ML-r2SCAN+U predicts that HoV2O5 [C2/m] has a bulk modulus B of 160 GPa.
ML-r2SCAN+rVV10 gives Hg2TeMg [I-42d] a bulk modulus B of 35.7 GPa.
ML-DFT (r2SCAN) gives MoIrP3 [P-4c2] a bulk modulus B of 207 GPa.
ML-DFT (r2SCAN) predicts that Sr2Mg2As3 [C2/m] has a bulk modulus B of 48.2 GPa.